Q: What does ML-r2SCAN with HSE06 band edges give for the WGe2/3C-SiC(001) interface (remark: this method failed a lab check)?
A: The ΦBn is 0.48 eV.

Task: estimate the ML-r2SCAN with HSE06 band edges result for the Re2P/4H-SiC(0001) interface (remark: this method failed a lab check).
Answer: ΦBn 1.29 eV

Q: What does ML-r2SCAN with HSE06 band edges give for the TiNi2Ga/AlSb(001) interface (remark: this method failed a lab check)?
A: The ΦBn is 0.88 eV.

Q: What does ML-r2SCAN with HSE06 band edges give for the PtAl2/4H-SiC(0001) interface (remark: this method failed a lab check)?
A: The ΦBn is 1.58 eV.

Task: estimate the ML-r2SCAN with HSE06 band edges result for the TaV2/GaSb(110) interface (remark: this method failed a lab check).
Answer: ΦBn 0.30 eV

Task: estimate the ML-r2SCAN with HSE06 band edges result for the Fe3Si/Si(110) interface, with interfacial P (remark: this method failed a lab check).
Answer: ΦBn 0.34 eV

Q: What does ML-r2SCAN with HSE06 band edges give for the Ti3Pt/ZnO(0001) interface (remark: this method failed a lab check)?
A: The ΦBn is -0.62 eV.

Q: What does ML-r2SCAN with HSE06 band edges give for the YSn3/InP(110) interface (remark: this method failed a lab check)?
A: The ΦBn is 0.20 eV.